Estimates only: a machine-learned model predicted what each named method would give, and no value below is a calculation or measurement. Some random noise has been added.

Checked the ML-HSE06 E<sub>b</sub> for neutral defects (positive if bound) for the Ag-W pair (Ag<sub>i</sub>–W<sub>i</sub>) in hafnia (Pca2<sub>1</sub>) and got 0.88 eV.
Note on a pair made of zirconium at an interstitial site and a selenium substitutional on antimony in zinc-blende gallium antimonide: binding energy (neutral defects, isolated defects minus complex) with ML-HSE06 is 0.6 eV.
Checked the ML-HSE06 complex binding energy (neutral defects, energy cost of separating the pair) for a Bi-on-O substitution complexed with interstitial Hf in cubic In₂O₃ and got about 0.89 eV.
Within ML-HSE06, the complex binding energy for neutral defects (energy released on pairing) for a Ca(Zn)-Pt(i) pair in ZnSe comes to 0.61 eV.
Method: ML-HSE06; property: E_bind (neutral defects, energy cost of separating the pair); structure: a pair made of an O vacancy defect and a Co interstitial in A-La2O3; value: 1.84 eV.
Estimated binding energy (neutral defects, positive = bound) for a N–Ta defect pair (N_O–Ta_Sn) in α-SnO (P4/nmm) (ML-HSE06): 1.3 eV.
Here the association energy (energy cost of separating the pair) for neutral defects for a vacancy of Sr next to La on Ti's site in tetragonal SrTiO3 (I4/mcm) is given by ML-HSE06 as -0.1 eV.
Q: What is the ML-HSE06 pair binding energy (> 0 is attractive) for neutral pair from neutral constituents for the gold–gold complex (Au_Y–Auᵢ) in C-type yttrium oxide? A: about 3.20 eV.
With the ML-HSE06 functional, the neutral complex binding energy for the product of an adsorbed Ag atom falling into the V_Mo defect in single-layer MoS2 works out to 2.83 eV.
In ML-HSE06, the binding energy (positive if they attract) (between neutral defects) associated with the scandium–vacancy complex (Sc_W–V_W) in 2H-tungsten(IV) selenide is 0.3 eV.
For the Zr-on-Mo substitution in the first coordination shell of a vacancy left by a missing Mo atom in single-layer MoSe2, the pair binding strength (energy by which the neutral pair lies below its separate neutral constituents) expected from ML-HSE06 is 0.93 eV.
In ML-HSE06, the binding energy (positive if they attract) (between neutral defects) associated with a complex of a Se-on-O substitution and H in an interstitial position in magnesia (Fm$\bar{3}$m, cubic) is 0.7 eV.
